{"formula": "distrontium stannate", "sg": "P-1, no. 2", "xc": "ML-r2SCAN meta-GGA", "optical dielectric constant": 3.59}
{"formula": "BeGaAlTe4", "sg": "I-4, no. 82", "xc": "ML-r2SCAN meta-GGA", "high-frequency dielectric constant ε_∞ (r2SCAN)": 8.1}
{"formula": "potassium metathiosilicate", "sg": "C2/m, no. 12", "xc": "ML-r²SCAN and r²SCAN+rVV10", "optical dielectric constant": 3.36}
{"formula": "Ba3Sc3TaZr2O14", "sg": "P321, no. 150", "xc": "ML-r2SCAN meta-GGA", "optical dielectric constant": 3.98}
{"formula": "BaNi9Cl4O2F12", "sg": "P6_322, no. 182", "xc": "ML-r²SCAN+U and HSE06", "optical dielectric constant": 3.00}
{"formula": "K6TiGe2O9", "sg": "Amm2", "xc": "ML-r2SCAN meta-GGA", "optical dielectric constant": 2.70}
{"formula": "SrAl2S4", "sg": "P21", "xc": "ML-r²SCAN0", "optical dielectric constant": 4.01}
{"formula": "K5Br11Cl8", "sg": "P2_1/m, no. 11", "xc": "ML-HSE06 hybrid DFT", "optical dielectric constant": 3.72}
{"formula": "Li3Ca5Pa5Ag2S20", "sg": "P-3, no. 147", "xc": "ML-r²SCAN and r²SCAN+rVV10", "optical dielectric constant": 6.75}
{"formula": "Sm4Ge2Bi2Se3O10", "sg": "P2_1/c, no. 14", "xc": "ML-r²SCANh", "optical dielectric constant": 5.55}
{"formula": "LiFeO2", "sg": "Fd-3m", "xc": "ML-r2SCAN meta-GGA", "high-frequency dielectric constant ε_∞ (r2SCAN)": 5.25}
{"formula": "Mn2FeTaO6", "sg": "R3, no. 146", "xc": "ML-HSE06 hybrid DFT", "optical dielectric constant": 5.04}
{"formula": "CsBaNaV2O10", "sg": "C2/c, no. 15", "xc": "ML-HSE06 hybrid DFT", "optical dielectric constant": 2.77}
{"formula": "ScGaS3", "sg": "Pnma, no. 62", "xc": "ML-r2SCAN meta-GGA", "high-frequency dielectric constant ε_∞ (r2SCAN)": 5.65}
{"formula": "nickel titanium trioxide", "sg": "R-3, no. 148", "xc": "ML-r²SCAN+U and HSE06", "optical dielectric constant": 5.10}
{"formula": "germanium(II) telluride", "sg": "P-4m2, no. 115", "xc": "ML-HSE06 hybrid DFT", "optical dielectric constant": 28.0}
{"formula": "Bi(CN2)F", "sg": "P21/m", "xc": "ML-HSE06 hybrid DFT", "optical dielectric constant": 4.81}
{"formula": "Mg2ZrSn(SO4)6", "sg": "R3, no. 146", "xc": "ML-HSE06 hybrid DFT", "optical dielectric constant": 2.50}
{"formula": "Y2In9Co2Sb3Se14", "sg": "Pmn2_1, no. 31", "xc": "ML-r²SCAN and r²SCAN+rVV10", "optical dielectric constant": 13.7}
{"formula": "Cd2BSe2S", "sg": "Fdd2, no. 43", "xc": "ML-r²SCANh", "optical dielectric constant": 6.01}
{"formula": "NpMoO6", "sg": "Pc, no. 7", "xc": "ML-HSE06, on the structure from r²SCAN+U", "optical dielectric constant": 4.07}
{"formula": "AgOGeN", "sg": "P2_1/m, no. 11", "xc": "ML-r²SCAN and r²SCAN+rVV10", "optical dielectric constant": 5.10}
{"formula": "Na2MgUSe4", "sg": "P2/m", "xc": "ML-r2SCAN meta-GGA", "high-frequency dielectric constant ε_∞ (r2SCAN)": 5.73}
{"formula": "Rb2Sr4U3CuSe2O19", "sg": "P2, no. 3", "xc": "ML-r2SCAN meta-GGA", "optical dielectric constant": 4.11}